# Properties predicted by machine learning (not calculations)

With ML-r²SCAN, we obtain for CsHgTlSe3 [P4bm] (temperature: 300) a mean lattice thermal conductivity with one isotope of each element at 300 K by the Boltzmann equation in r2SCAN of 0.28 W/(m K).

Calculations on N_O in antifluorite sodium oxide with ML-HSE (remark: further charges may be stable) yield a transition level above valence band (+1/0) of 1.0 eV.